formula & symmetry & case & functional & remark & result \\
\hline
Cd1 O6 Ta2 & P4$_2$/mnm, No. 136 & (111) surface & ML-DFT (r2SCAN) & - & E$_{vac}$ − E$_{VBM}$ 7.28 eV \\
Sn7VO16 & I222 & - & ML-HSEsol & without LO-TO splitting & highest-frequency Γ mode without LO–TO splitting 800 cm^-1 \\
VNi$_2$/Ge(111) Schottky junction & - & - & ML-r2SCAN with HSE06 band edges & this method failed a lab check & n-type Schottky barrier height 0.60 eV \\
a-HfO$_2$–largely disordered Ti$_3$Sc interface & - & - & ML-DFT (r2SCAN) & a learned potential made the glass & unrelaxed work of adhesion 4.57 J m⁻² \\
Al1 Tb3 & P6$_3$/mmc, No. 194 & (0001) surface & ML-r2SCAN+rVV10 & - & specific surface energy 1.23 J m⁻² \\
F7 H1 K2 Ti1 & P2$_1$/m, No. 11 & (10$\bar{1}$) surface & ML-r2SCAN+rVV10 & - & E$_{vac}$ − E$_{VBM}$ 8.89 eV \\
Nb & Pm$\bar{3}$n, No. 223 & dilute Zn dopant & ML-DFT (r2SCAN) & - & solution energy referenced to the solute's elemental chemical potential -0.22 eV \\
Ba$_{0.5}$Ca$_{0.5}$TiO$_3$/SrSn$_{0.75}$Ti$_{0.25}$O$_3$ heterojunction on KTaO$_3$(001) & - & - & an ML model of a dielectric-dependent hybrid with spin–orbit coupling & this method failed a lab check & conduction band lineup (SrSn$_{0.75}$Ti$_{0.25}$O$_3$ measured from Ba$_{0.5}$Ca$_{0.5}$TiO$_3$) 1.30 eV \\